Machine-learning estimates, not calculations

ML-HSE06 predicts that a nearest-neighbor pair of a Fe atom at an interstitial site and a missing O atom in HfO2 (Pca21) has a binding energy at E_F = mid-gap of 0.53 eV.
estimated HSE06 predicts that a complex of substitutional phosphorus on the carbon sublattice and the silicon vacancy in 4H-SiC (P63mc) has a binding energy (positive if they attract) (P_C(+1) + v_Si(-4) → P_C–v_Si(-3)) of 3.77 eV.
ML-estimated HSE06 predicts that substitutional Re on the Ga sublattice beside Li substituting for Ga in wurtzite GaN has a binding energy (positive if they attract) (Li_Ga(-1) + Re_Ga(+2) → Li_Ga–Re_Ga(+1)) of 2.3 eV.
ML-HSE06 predicts that a vacancy on the Al sublattice as a nearest neighbour of substitutional Ag on the Al site in α-Al2O3 has a reaction energy gain for Ag_Al(0) + v_Al(+1) → Ag_Al–v_Al(+1) of 1.19 eV.
ML-estimated HSE06 gives iron replacing a gallium atom next to silicon replacing a gallium atom in β-Ga2O3 a binding energy with the Fermi level at the conduction band's bottom of 0.47 eV.